In place of calculations or measurements, all entries below give a machine-learned model's estimate of what the named method would yield. Some random noise has been added.

If you need the interfacial work of separation for Tl(0001) in contact with MoSi$_2$(101) across an interface containing magnesium impurities at 1.3e15 cm⁻² (remark: this method has passed no lab check, and failed one on pairs that react), ML-estimated r2SCAN+rVV10 gives about 1.5 J/m^2.
Modelling tetragonal zirconia-structured ZrO$_2$(001) coated with CuAu(101), with 12.4 atoms/nm² of hydrogen at the boundary (remark: this method failed a lab check: a work of adhesion's change between two substrates) with ML-estimated r2SCAN+rVV10, one finds that the relaxed interfacial work of separation is 0.6 J/m^2.
According to ML-estimated r2SCAN+rVV10, the work of separation (relaxed, with the impurity staying on whichever surface gives the lower energy) for Ni(111) in contact with α-silicon nitride-structured Si$_3$N$_4$(0001) across an interface containing 13.5 atoms of fluorine per square nanometre (remark: this method failed its lab check) equals about 1.7 J/m^2.
Our ML-estimated r²SCAN estimate of the relaxed interfacial work of separation for Pd$_2$Si(10-11) coated with Ag(111), with sulfur impurities at 3.5e14 cm⁻² at the boundary (remark: not checked against measurements) is 1.13 J/m^2.
Using ML-estimated r²SCAN, we find that the relaxed work of adhesion for K(110) on TaN-terminated tungsten carbide-structured TaN(10-11) with 5.7 atoms of boron per square nanometre trapped beneath the film (remark: not checked against measurements) is 1.0 J/m^2.
With ML-estimated r2SCAN+rVV10, the work of adhesion (energy per area to part the interface into relaxed surfaces, leaving the impurity where the energy is lower) for the Pb(111)/HfGeO$_4$(112) interface after the addition of 8.5 oxygen atoms per square nanometre (remark: this method failed a lab check: a work of adhesion's change between two substrates) is 0.9 J/m^2.
We consider the Cr(110)-on-NbB(111) interface carrying 12.9 atoms/nm² of boron (remark: this method has passed no lab check, and failed one on pairs that react), for which the ML-estimated r2SCAN+rVV10 relaxed separation work is 4.43 J/m^2.
At the ML-estimated r2SCAN+rVV10 level, the work of adhesion (energy per area to part the interface into relaxed surfaces, leaving the impurity where the energy is lower) for Sn(100) bonded to LiNbO$_3$(11-20) with chlorine at a coverage of 0.58 ML in between (remark: this method failed a lab check: a work of adhesion's change between two substrates) is 0.8 J/m^2.
